Learned estimates of DFT results for possibly hypothetical materials.

crystal	space group	system	method	remark	result
β-Al₁.₂₅In₀.₂₅Ga₀.₅O₃/β-Al₁.₅Ga₀.₅O₃ heterojunction, pseudomorphic on β-Al₁.₂₅In₀.₂₅Ga₀.₅O₃(010)	-	-	an ML model of a dielectric-dependent hybrid with spin–orbit coupling	this method failed a lab check	conduction band lineup (β-Al₁.₅Ga₀.₅O₃ measured from β-Al₁.₂₅In₀.₂₅Ga₀.₅O₃) 0.79 eV
In (101) deposited on PbWO₄ (101)	-	-	ML-r²SCAN+rVV10 with HSE06 band edges	-	φ_Bn 1.56 eV
Ti4PTe5	C2/m	(100) surface	ML-r²SCAN+rVV10	-	E_vac − E_F 4.80 eV
intermetallic Sc₄ZrCo	#12	(023) slab	ML-r2SCAN meta-GGA	-	E_vac − E_F 3.39 eV
Ag₂SiTe₃	#9	V_Te defect, under the most favorable growth conditions for the defect	ML-r²SCAN+rVV10 with HSE06 band edges	further charges may be stable	formation energy with the Fermi level at midgap 1.29 eV
SbNiPuO₆	#163	-	ML-r²SCAN+U	-	formation enthalpy -2.06 eV per atom
ordered Hf₀.₅Zr₀.₅O₂	#88	(101) slab, from the bulk band edges	ML-HSE06 hybrid DFT	-	ionisation energy 7.40 eV
LiAlV2O4	P2/m	(301) surface, from the bulk band edges	ML-r²SCAN+U	-	ionisation energy 2.64 eV